# Output of a DFT surrogate for possibly hypothetical materials

ML-HSE06 + spin-orbit coupling gives AlAs0.8125Sb0.1875/Si0.15625Ge0.78125Sn0.0625, (001) orientation, at the in-plane lattice constant of GaAs (remark: this method failed a lab check) a conduction band offset ΔE_c (positive if lower in AlAs0.8125Sb0.1875) of 0.09 eV. ML-GGA-PBEsol gives Nb8 O32 Pr7 Sr1 (No. 5) a ρ(300 K) of 115 μΩ-cm. ML-r²SCAN gives crystalline HfIrN2 on amorphous HfO2 (remark: a learned potential made the glass) an unrelaxed work of separation of 1.88 J/m^2. ML-r2SCAN+rVV10 predicts that a (001) slab of Lu2 S4 Sn1 (No. 92) has a γ_surf of 0.58 J/m^2. ML-GGA-PBEsol gives Co2 Fe1 Si2 (No. 51) a ρ(300 K) of 20.5 μΩ-cm. ML-r2SCAN+rVV10 gives the single-layer HfSe2/Tl(0001) interface an unrelaxed work of separation W_sep of 0.55 J/m^2. ML-r²SCAN predicts that Cu3In(BO3)2 (R-3) has an E_f of -1.57 eV per atom. ML-GGA-PBEsol gives Mg2ScNbB8 (Immm) a ρ(300 K) of 10.2 μΩ-cm.